{"compound": "a-Ca0.49Ti0.29Si0.22", "method": "ML-r2SCAN", "remark": "a learned potential made the glass; the modulus is about 15% above a fully relaxed glass's", "elastic modulus (E) [GPa]": 38.0}
{"compound": "a-W0.72Ag0.14Hf0.14", "method": "ML-r2SCAN", "remark": "a learned potential made the glass; the modulus is about 15% above a fully relaxed glass's", "elastic modulus (E) [GPa]": 157}
{"compound": "melt-quenched amorphous HfYOxNy (Hf:Y = 63:37, O:N = 72:28)", "method": "ML-r²SCAN+rVV10", "remark": "a learned potential made the glass", "elastic modulus (E) [GPa]": 136}
{"compound": "amorphous Si18Ge19Se54S9", "method": "ML-r²SCAN+rVV10", "remark": "a learned potential made the glass", "elastic modulus (E) [GPa]": 16.5}
{"compound": "amorphous Ti40Nb33La27 oxide", "method": "ML-r²SCAN+rVV10", "remark": "a learned potential made the glass", "elastic modulus (E) [GPa]": 92}
{"compound": "melt-quenched amorphous La0.48Si0.37In0.15O1.685", "method": "ML-r²SCAN+rVV10", "remark": "a learned potential made the glass", "elastic modulus (E) [GPa]": 79}
{"compound": "melt-quenched amorphous Ca0.39Si0.33Ti0.28O1.61", "method": "ML-r²SCAN+rVV10", "remark": "a learned potential made the glass", "elastic modulus (E) [GPa]": 78}
{"compound": "melt-quenched amorphous W0.59Ta0.35Si0.06O2.765", "method": "ML-r²SCAN+rVV10", "remark": "a learned potential made the glass", "elastic modulus (E) [GPa]": 49.1}
{"compound": "melt-quenched amorphous Hf0.31As0.11Se0.58", "method": "ML-r²SCAN+rVV10", "remark": "a learned potential made the glass", "elastic modulus (E) [GPa]": 45.3}
{"compound": "melt-quenched amorphous Ge0.3P0.13Se0.57", "method": "ML-r²SCAN+rVV10", "remark": "a learned potential made the glass", "elastic modulus (E) [GPa]": 20.3}
{"compound": "melt-quenched amorphous In0.13As0.15Te0.36Se0.36", "method": "ML-r²SCAN+rVV10", "remark": "a learned potential made the glass", "elastic modulus (E) [GPa]": 21.1}
{"compound": "melt-quenched amorphous Si0.12Sb0.55Se0.33", "method": "ML-r²SCAN+rVV10", "remark": "a learned potential made the glass", "elastic modulus (E) [GPa]": 24.4}
{"compound": "a-Co0.73Ta0.06B0.21", "method": "ML-r2SCAN", "remark": "a learned potential made the glass; the modulus is about 15% above a fully relaxed glass's", "elastic modulus (E) [GPa]": 188}
{"compound": "melt-quenched amorphous Hf0.14Te0.39S0.47", "method": "ML-r²SCAN+rVV10", "remark": "a learned potential made the glass", "elastic modulus (E) [GPa]": 24.2}
{"compound": "melt-quenched amorphous AlSiOxNy (Al:Si = 60:40, O:N = 65:35)", "method": "ML-r²SCAN+rVV10", "remark": "a learned potential made the glass", "elastic modulus (E) [GPa]": 168}
{"compound": "amorphous Ti45Ta36Zr19 oxide", "method": "ML-r²SCAN+rVV10", "remark": "a learned potential made the glass", "elastic modulus (E) [GPa]": 110}
{"compound": "amorphous K52Si25B23 oxide", "method": "ML-r²SCAN+rVV10", "remark": "a learned potential made the glass", "elastic modulus (E) [GPa]": 28.5}
{"compound": "melt-quenched amorphous Zn0.46Sn0.4Mg0.14O1.4", "method": "ML-r²SCAN+rVV10", "remark": "a learned potential made the glass", "elastic modulus (E) [GPa]": 117}
{"compound": "a-Co0.77W0.07B0.16", "method": "ML-r2SCAN", "remark": "a learned potential made the glass; the modulus is about 15% above a fully relaxed glass's", "elastic modulus (E) [GPa]": 180}
{"compound": "melt-quenched amorphous In0.65Ta0.35O1.85", "method": "ML-r²SCAN+rVV10", "remark": "a learned potential made the glass", "elastic modulus (E) [GPa]": 103}
{"compound": "amorphous Si42B33Al25 oxide", "method": "ML-r²SCAN+rVV10", "remark": "a learned potential made the glass", "elastic modulus (E) [GPa]": 58}
{"compound": "amorphous Co48La42B10 oxynitride with 38% N", "method": "ML-r²SCAN+rVV10", "remark": "a learned potential made the glass", "elastic modulus (E) [GPa]": 79}
{"compound": "melt-quenched amorphous Zn0.45Ge0.31Ga0.13W0.11O1.595", "method": "ML-r²SCAN+rVV10", "remark": "a learned potential made the glass", "elastic modulus (E) [GPa]": 74}
{"compound": "amorphous Ti67Si16Fe17 oxide", "method": "ML-r²SCAN+rVV10", "remark": "a learned potential made the glass", "elastic modulus (E) [GPa]": 103}
{"compound": "melt-quenched amorphous Ta0.44Co0.07B0.36P0.13", "method": "ML-r2SCAN", "remark": "a learned potential made the glass; the modulus is about 15% above a fully relaxed glass's", "elastic modulus (E) [GPa]": 252}
{"compound": "melt-quenched amorphous B0.23P0.14Te0.63", "method": "ML-r²SCAN+rVV10", "remark": "a learned potential made the glass", "elastic modulus (E) [GPa]": 23.4}
{"compound": "amorphous Sb33Ge21Se37S9", "method": "ML-r²SCAN+rVV10", "remark": "a learned potential made the glass", "elastic modulus (E) [GPa]": 24.9}
{"compound": "melt-quenched amorphous SiYBCaOxNy (Si:Y:B:Ca = 53:28:10:9, O:N = 88:12)", "method": "ML-r²SCAN+rVV10", "remark": "a learned potential made the glass", "elastic modulus (E) [GPa]": 89}
{"compound": "amorphous Ta68Ti32 oxide", "method": "ML-r²SCAN+rVV10", "remark": "a learned potential made the glass", "elastic modulus (E) [GPa]": 97}
{"compound": "amorphous Si62B18H20 at 2.174 g/cm³", "method": "ML-r²SCAN+rVV10", "remark": "a learned potential made the glass", "elastic modulus (E) [GPa]": 102}
{"compound": "melt-quenched amorphous La0.9Ca0.1O1.45", "method": "ML-r²SCAN+rVV10", "remark": "a learned potential made the glass", "elastic modulus (E) [GPa]": 74}
{"compound": "amorphous Fe75Hf13Ge12 oxide", "method": "ML-r²SCAN+rVV10", "remark": "a learned potential made the glass", "elastic modulus (E) [GPa]": 102}